Estimated by a model fitted to DFT

## monoclinic HfO2 (P21/c), Be on Hf's site next to Lu on Hf's site
ML-predicted HSE results
remark: shallow levels aren't counted
transition level above valence band (0/-1): 1.02 eV